Machine-learned estimates follow: all values approximate what the named method would give, and none is a calculation or measurement. Some random noise has been added.

If you need the relaxed adhesion energy (work per area to split the interface, minimized over which surface keeps the impurity) for the interface between Pt(001) and C54-type TiSi2(001) containing a sheet density of 7.7e14 P atoms per cm² (remark: not checked against measurements), surrogate r2SCAN gives about 1.9 J m-2.
Based on surrogate r2SCAN+rVV10, the relaxed separation work for the W(110)/Ti2N(111) interface after the addition of 5.2e14 atoms/cm² of O (remark: this method has passed no lab check, and failed one on pairs that react) is estimated at 1.9 J m-2.
The surrogate r2SCAN+rVV10 result for the relaxed work of adhesion of Ag(111)/W2C(111) with 0.15 ML of H between film and substrate (remark: this method has passed no lab check, and failed one on pairs that react) is about 2.36 J m-2.
Surrogate r2SCAN work of separation for the Mo(110)/SrO-terminated SrTiO3(001) interface after the addition of 8.2e14 S atoms per square centimetre (remark: not checked against measurements): about 0.2 J m-2.
Question: For the Pd(111)/MgAl2O4(001) junction incorporating B at a coverage of 1/2 ML (remark: this method failed a lab check: a work of adhesion's change between two substrates), what is the work of separation in surrogate r2SCAN+rVV10? Answer: 0.8 J m-2.
Result for RuSi(110) coated with TiN(001), with 8.4 atoms/nm² of Cl at the boundary (remark: this method has passed no lab check, and failed one on pairs that react), surrogate r2SCAN+rVV10 level, work of separation: 1.20 J m-2.
With exchange and correlation described by surrogate r2SCAN, the impurity-modified work of separation for the Ta(110)/TiN(110) interface with N at 7.9 atoms per nm² (remark: not checked against measurements) is 2.7 J m-2.
For MgO(001) coated with Cr(110), with 0.42 ML of S at the boundary (remark: not checked against measurements), the work of separation after relaxation at the surrogate r2SCAN level of theory is about 0.2 J m-2.
Within surrogate r2SCAN, the impurity-modified work of separation for the W(110)/NaF(001) boundary decorated with F at 1/2 monolayer coverage (remark: not checked against measurements) comes to about 0.28 J m-2.
Surrogate r2SCAN puts the interfacial work of separation for a film of Co(0001) on La2SiO5(100) with Cr at a dose of 7.6e14 cm^-2 at the interface (remark: not checked against measurements) at 1.5 J m-2.
Evaluating the relaxed work of adhesion for the Co(0001)/N-terminated MoN(11-20) boundary decorated with O at an areal density of 8.1 nm^-2 (remark: not checked against measurements) with surrogate r2SCAN gives 0.8 J m-2.
Result for Cu(001) deposited over a sheet density of 5.5e14 Si atoms per cm² on CoSi(110) (remark: this method has passed no lab check, and failed one on pairs that react), surrogate r2SCAN+rVV10 level, impurity-modified work of separation: 3.3 J m-2.
What does surrogate r2SCAN give for the relaxed work of adhesion of Os(0001) deposited over 4.0 atoms/nm² of Al on Nb2O5(111) (remark: not checked against measurements)? about 1.68 J m-2.
Next is Cr(110)/NaCl(001) with an amount of S equivalent to 0.38 ML between film and substrate (remark: not checked against measurements), where surrogate r2SCAN puts the separation energy per unit area (after relaxation, impurity kept on the side that minimizes the energy) at 0.1 J m-2.
With the surrogate r2SCAN functional, the relaxed adhesion energy (work per area to split the interface, minimized over which surface keeps the impurity) for the Ca(001)/Hf-terminated HfB2(0001) junction incorporating 3.2e14 H atoms per square centimetre (remark: not checked against measurements) works out to 1.65 J m-2.
For reference, the surrogate r2SCAN+rVV10 relaxed work of adhesion for a film of NiAl(110) on HfN(001) with a sheet density of 1.4e15 S atoms per cm² at the interface (remark: this method has passed no lab check, and failed one on pairs that react) is 2.2 J m-2.
Turning to Pd(001) in contact with PtCoO2(11-20) across an interface containing F at 4.6 atoms per nm² (remark: this method has passed no lab check, and failed one on pairs that react), the surrogate r2SCAN+rVV10 relaxed separation work (lower of the values for leaving the impurity on the film or on the substrate) amounts to 2.0 J m-2.
